Predictions of a model fitted to DFT for materials that may not exist (not simulated directly)

Na2BeB2O5 (P21)
functional: ML-DFT-r2SCAN
remark: without LO-TO splitting
highest zone-center phonon frequency: 1468 cm-1

KY$_{2}$AgO$_{4}$ (P$\bar{3}$m1, No. 164)
functional: ML-r2SCAN+U
remark: without LO-TO splitting
highest zone-center phonon frequency: 617 cm-1

NaScI$_{4}$ (P2/m, No. 10)
functional: ML-r2SCAN+D4
remark: without LO-TO splitting
highest zone-center phonon frequency: 237 cm-1

VRu (Pm$\bar{3}$m, No. 221)
functional: ML-DFT-r2SCAN
remark: without LO-TO splitting
highest zone-center phonon frequency: 163 cm-1

CaVO$_{3}$Cl (Pnma, No. 62)
functional: ML-DFT-r2SCAN
remark: without LO-TO splitting
highest zone-center phonon frequency: 982 cm-1

sodium magnesium fluoride (NaMgF$_{3}$) (P$\bar{6}$m2, No. 187)
functional: ML-DFT-r2SCAN
remark: without LO-TO splitting
highest zone-center phonon frequency: 537 cm-1

SrTl$_{2}$Zn$_{3}$Te$_{3}$Se$_{2}$ (P$\bar{1}$, No. 2)
functional: ML-DFT-r2SCAN
remark: without LO-TO splitting
highest zone-center phonon frequency: 215 cm-1

Ca2ZrTiV4O16 (C2/m)
functional: ML-DFT-r2SCAN
remark: without LO-TO splitting
highest zone-center phonon frequency: 973 cm-1

AgCr$_{3}$O$_{8}$ (C2/m, No. 12)
functional: ML-r2SCAN+U
remark: without LO-TO splitting
highest zone-center phonon frequency: 1002 cm-1

SnTeO$_{4}$ (P2$_{1}$/c, No. 14)
functional: ML-r2SCAN+rVV10
remark: without LO-TO splitting
highest zone-center phonon frequency: 751 cm-1

thallium(III) fluoride (TlF$_{3}$) (Pnma, No. 62)
functional: ML-DFT-r2SCAN
remark: without LO-TO splitting
highest zone-center phonon frequency: 500 cm-1

RuAl$_{3}$ (P4/mnc, No. 128)
functional: ML-DFT-r2SCAN
remark: without LO-TO splitting
highest zone-center phonon frequency: 460 cm-1

MgMo2O7 (P21/m)
functional: ML-r2SCANh
remark: without LO-TO splitting
highest zone-center phonon frequency: 1052 cm-1

FeB2 (Pnma)
functional: ML-DFT-r2SCAN
remark: without LO-TO splitting
highest zone-center phonon frequency: 890 cm-1

Ba$_{7}$CaTa$_{4}$Fe$_{4}$O$_{24}$ (Fmm2, No. 42)
functional: ML-r2SCAN+U
remark: without LO-TO splitting
highest zone-center phonon frequency: 820 cm-1

SbNi2F6 (C2/m)
functional: ML-DFT-r2SCAN
remark: without LO-TO splitting
highest zone-center phonon frequency: 460 cm-1

Ga$_{10}$Po$_{9}$Te$_{6}$ (C2/m, No. 12)
functional: ML-r2SCAN+rVV10
remark: without LO-TO splitting
highest zone-center phonon frequency: 252 cm-1

orthorhombic perovskite calcium manganite
functional: ML-DFT-HSE06
remark: without LO-TO splitting
highest zone-center phonon frequency: 773 cm-1

Cs2Pd21C24S8 (P4mm)
functional: ML-DFT-r2SCAN
remark: without LO-TO splitting
highest zone-center phonon frequency: 1672 cm-1

Zn$_{2}$ZrON$_{2}$ (P6$_{3}$mc, No. 186)
functional: ML-DFT-r2SCAN
remark: without LO-TO splitting
highest zone-center phonon frequency: 715 cm-1

Sr$_{2}$Co(SO$_{3}$)$_{2}$Cl$_{2}$ (P2$_{1}$/c, No. 14)
functional: ML-r2SCAN+U
remark: without LO-TO splitting
highest zone-center phonon frequency: 1107 cm-1

Cs$_{3}$Ca$_{2}$AuBi$_{2}$ (P4/m, No. 83)
functional: ML-r2SCAN+rVV10
remark: without LO-TO splitting
highest zone-center phonon frequency: 192 cm-1

CaONH5 (Pbca)
functional: ML-r2SCAN+rVV10
remark: without LO-TO splitting
highest zone-center phonon frequency: 3620 cm-1

YSiBi3O8 (C2)
functional: ML-r2SCAN+rVV10
remark: without LO-TO splitting
highest zone-center phonon frequency: 924 cm-1

LaHfTaO$_{6}$ (Pna2$_{1}$, No. 33)
functional: ML-DFT-HSE06
remark: without LO-TO splitting
highest zone-center phonon frequency: 859 cm-1

Ag2Nb4O11 (R-3c)
functional: ML-r2SCANh
remark: without LO-TO splitting
highest zone-center phonon frequency: 905 cm-1

Fe$_{12}$SiB$_{5}$ (I422, No. 97)
functional: ML-DFT-r2SCAN
remark: without LO-TO splitting
highest zone-center phonon frequency: 641 cm-1

LuAl$_{2}$O$_{4}$I (P4/mmm, No. 123)
functional: ML-DFT-r2SCAN
remark: without LO-TO splitting
highest zone-center phonon frequency: 791 cm-1

MgN2I2 (C2/m)
functional: ML-DFT-r2SCAN
remark: without LO-TO splitting
highest zone-center phonon frequency: 2107 cm-1

Ba$_{2}$InAlSe$_{5}$ (Cmc2$_{1}$, No. 36)
functional: ML-r2SCAN+rVV10
remark: without LO-TO splitting
highest zone-center phonon frequency: 413 cm-1

IrZnPb2O6 (Fm-3m)
functional: ML-DFT-r2SCAN
remark: without LO-TO splitting
highest zone-center phonon frequency: 699 cm-1

SrInSe$_{2}$ (P1, No. 1)
functional: ML-r2SCAN+rVV10
remark: without LO-TO splitting
highest zone-center phonon frequency: 223 cm-1